Surrogate-model predictions for possibly hypothetical materials.

At the ML-DFT-r2SCAN level, CdTeO₂F₂ (P2/c, monoclinic) shows a Poisson's ratio of 0.334.
According to ML-DFT-r2SCAN, RbInCr₄S₈ (rubidium indium chromium sulfide) (F4̄3m, cubic) has a Poisson's ratio of 0.281.
According to ML-r2SCAN+rVV10, intermetallic Ba₄AgAl (P4/mmm, tetragonal) has a Poisson's ratio of 0.249.
According to ML-DFT-r2SCAN, intermetallic MgRuRhFe (P4mm, tetragonal) has a Poisson's ratio of 0.276.
According to ML-DFT-r2SCAN, Mg₆GaSb₂ (magnesium gallium antimonide) (P4/mmm, tetragonal) has a Poisson's ratio of 0.282.
According to ML-DFT-r2SCAN, Cu₈PdS₈ (copper palladium sulfide) (Cc, monoclinic) has a Poisson's ratio of 0.391.
According to ML-DFT-r2SCAN, intermetallic Cs₂ZnSn (I4₁/amd, tetragonal) has a Poisson's ratio of 0.272.
According to ML-DFT-r2SCAN, intermetallic YAg₃ (P6₃/mmc, hexagonal) has a Poisson's ratio of 0.374.
According to ML-DFT-r2SCAN, Ba6Sr2Nb3Ga (Fm-3m) has a Poisson's ratio of 0.286.
At the ML-DFT-r2SCAN level, Y₄C₂TlSb (R3̄m, rhombohedral) shows a Poisson's ratio of 0.258.
At the ML-DFT-r2SCAN level, Zn₂Mn₆CN (P6̄m2, hexagonal) shows a Poisson's ratio of 0.204.
At the ML-r2SCAN+rVV10 level, AgBaBSe₃ (P2₁/m, monoclinic) shows a Poisson's ratio of 0.315.
According to ML-DFT-r2SCAN, Sr2ScZrSe6 (P21/c) has a Poisson's ratio of 0.313.
According to ML-DFT-r2SCAN, Hg₂Cd₃MgSe₃S₃ (P1̄, triclinic) has a Poisson's ratio of 0.376.
At the ML-DFT-r2SCAN level, intermetallic Ti₃Co₂Ni (P4/mmm, tetragonal) shows a Poisson's ratio of 0.314.
At the ML-DFT-r2SCAN level, CaSeSi (Imma, orthorhombic) shows a Poisson's ratio of 0.251.
According to ML-DFT-r2SCAN, La₂NdScS₆ (lanthanum neodymium scandium sulfide) (P2₁/c, monoclinic) has a Poisson's ratio of 0.316.
According to ML-DFT-r2SCAN, Ba2AgAl3 (Cm) has a Poisson's ratio of 0.293.
At the ML-DFT-r2SCAN level, CaNi₃AgB (calcium nickel silver boride) (P6/mmm, hexagonal) shows a Poisson's ratio of 0.301.
At the ML-DFT-r2SCAN level, CaEuIr6B4 (Pmmm) shows a Poisson's ratio of 0.267.
At the ML-DFT-r2SCAN level, Mn6Ga2B (Fm-3m) shows a Poisson's ratio of 0.241.
According to ML-DFT-r2SCAN, Cs2In3Ge2 (C2/m) has a Poisson's ratio of 0.266.
According to ML-DFT-r2SCAN, Sc₉Nb₃Cd₂C₁₀ (scandium niobium cadmium carbide) (Pnma, orthorhombic) has a Poisson's ratio of 0.234.
According to ML-DFT-r2SCAN, intermetallic Y₃Bi (I4/mmm, tetragonal) has a Poisson's ratio of 0.255.
According to ML-DFT-r2SCAN, TlAl₂SrO₆ (thallium aluminum strontium oxide) (C2/c, monoclinic) has a Poisson's ratio of 0.339.
According to ML-DFT-r2SCAN, Mo2N3 (P2) has a Poisson's ratio of 0.241.
At the ML-r2SCAN+rVV10 level, ScCuGe₂S₅ (R3̄c, rhombohedral) shows a Poisson's ratio of 0.275.
According to ML-DFT-r2SCAN, intermetallic CoNi₃ (P6̄m2, hexagonal) has a Poisson's ratio of 0.316.
According to ML-DFT-r2SCAN, intermetallic Zr₂Ti₃Nb₂ (C2/m, monoclinic) has a Poisson's ratio of 0.403.
At the ML-DFT-r2SCAN level, intermetallic Ni₅Pt₄Au (P4/mmm, tetragonal) shows a Poisson's ratio of 0.329.
At the ML-DFT-r2SCAN level, Ra3V2O8 (R-3m) shows a Poisson's ratio of 0.313.
According to ML-DFT-r2SCAN, intermetallic ScIr₂Al₁₀ (Cmcm, orthorhombic) has a Poisson's ratio of 0.251.